Surrogate-model predictions

Compound & Method & Ideal work of separation [J/m2] \\
\hline
Fe2P-type Pd$_{2}$Si(10$\bar{1}$0)/orthorhombic Ni$_{3}$B(001) stack & surrogate r2SCAN+rVV10 & 3.84 \\
MgCu2-type YNi$_{2}$(110)/A15 Nb$_{3}$Te(110) stack & surrogate r2SCAN+rVV10 & 4.63 \\
tetragonal CdGeAs$_{2}$(101)/yellow TlI(010) stack & surrogate r2SCAN+rVV10 & 0.26 \\
cubic SrPd$_{2}$(110)/monoclinic Sr$_{2}$Ru$_{3}$O$_{10}$(10$\bar{1}$) stack & surrogate r2SCAN+rVV10 & 2.8 \\